Estimates for ideal, clean interfaces

| crystal | theory | remark | interfacial work of separation [J/m^2] |
|---|---|---|---|
| Fddd TiSi2(010) on P4/mmm PdHg(111) | ML-predicted r2SCAN+rVV10 | - | 2.82 |
| monoclinic lutetium niobate (22-1) on a rhombohedral RbLaO2 (0001) substrate | ML-predicted r2SCAN+rVV10 | - | 0.34 |
| orthorhombic silver sulfate (011) on a cubic zinc selenide (110) substrate | ML-predicted r2SCAN+rVV10 | - | 0.95 |
| Fm-3m CoO(100) on Fm-3m GeTe(100) | ML-predicted r2SCAN+rVV10 | - | 0.74 |
| cubic BaMoO3 (110) on a tetragonal SrTiN2 (001) substrate | ML-predicted r2SCAN+rVV10 | this method failed a lab check: work of separation | 0.82 |
| cubic SrTl (110) on an antifluorite magnesium silicide (110) substrate | ML-predicted r2SCAN+rVV10 | this method failed a lab check: work of separation | 1.19 |
| hexagonal cobalt (10-10) on a β′-NbRu (101) substrate | ML-predicted r2SCAN+rVV10 | - | 4.72 |
| F-43m AlAs(110) on I4/mmm K2HgO2(001) | ML-predicted r2SCAN+rVV10 | - | 0.31 |
| cubic strontium zirconate (110) on an orthorhombic calcium zirconate (010) substrate | ML-predicted r2SCAN+rVV10 | - | 1.67 |
| P63mc KSnAs(10-10) on Pca21 PtGeSe(010) | ML-predicted r2SCAN+rVV10 | - | 0.8 |
| fcc palladium (100) on a cubic lanthanum (111) substrate | ML-predicted r2SCAN+rVV10 | - | 4.26 |
| hexagonal LaGa2 (10-12) on a cubic AuZn (110) substrate | ML-predicted r2SCAN+rVV10 | - | 2.29 |